Estimates for ideal, clean interfaces

We ran ML-predicted r²SCAN+rVV10 on Co(0001) [P63/mmc] deposited on RuTe2(110) [Pa-3] (remark: this method failed a lab check: work of separation) and found that its work of separation W_sep is 2.06 J m⁻².
We ran ML-predicted r²SCAN+rVV10 on HoHg(110) [Pm-3m] deposited on BaMoO4(101) [I41/a] (remark: this method failed a lab check: work of separation) and found that its work of separation W_sep is 1.37 J m⁻².
We ran ML-predicted r²SCAN+rVV10 on P63/mmc Ti(10-11) on P6/mmm NdGa2(10-11) and found that its work of separation W_sep is 3.16 J m⁻².
When PtAl(110) [P213] deposited on CuI(110) [F-43m] is calculated with ML-predicted r²SCAN+rVV10 (remark: this method failed a lab check: work of separation), the work of separation W_sep is 1.01 J m⁻².
When I-42d CdSnP2(110) on Fm-3m Li2S(110) is calculated with ML-predicted r²SCAN+rVV10, the work of separation W_sep is 1.08 J m⁻².
When NdSe(100) [Fm-3m] deposited on 6H SiC(10-10) is calculated with ML-predicted r²SCAN+rVV10 (remark: this method failed a lab check: work of separation), the work of separation W_sep is 2.33 J m⁻².
We ran ML-predicted r²SCAN+rVV10 on P4/mmm MnPt(101) on Pm-3m TbHg(100) and found that its work of separation W_sep is 3.26 J m⁻².
We ran ML-predicted r²SCAN+rVV10 on Au(110) [Fm-3m] deposited on AgCuS(110) [Cmcm] (remark: this method failed a lab check: work of separation) and found that its work of separation W_sep is 1.5 J m⁻².
When Al(111) on Cu2O(111) is calculated with ML-predicted r²SCAN+rVV10 (remark: this method failed a lab check: a work of adhesion's change between two substrates), the work of separation W_sep is 2.04 J m⁻².
We ran ML-predicted r²SCAN+rVV10 on CaBr2(100) [Pnnm] deposited on XeF3(10-1) [P21/c] and found that its work of separation W_sep is 0.5 J m⁻².
When NbAs2(20-1) [C2/m] deposited on Mg(10-10) [P63/mmc] is calculated with ML-predicted r²SCAN+rVV10, the work of separation W_sep is 1.98 J m⁻².
When Ar(111) [Fm-3m] deposited on HfO2(001) [P42/nmc] is calculated with ML-predicted r²SCAN+rVV10, the work of separation W_sep is 0.2 J m⁻².